Formula & Theory & Remark & Result \\
\hline
amorphous Sb59Sc31Al10 oxide & ML-HSE & a learned potential made the glass & estimated gap with tail states 4.0 eV \\
amorphous Sb-Se-S (35 at.% Se and 21 at.% S, balance Sb) & ML-HSE & a learned potential made the glass & estimated gap without tail states 1.9 eV \\
amorphous silicon aluminum titanium oxide (Al/(Si+Al+Ti) = 0.47, Ti/(Si+Al+Ti) = 0.04) & ML-HSE & a learned potential made the glass & estimated gap with tail states 4.7 eV \\
amorphous S-Ge-Se (28 at.% Ge and 10 at.% Se, balance S) & ML-HSE & a learned potential made the glass & estimated gap without tail states 3.0 eV \\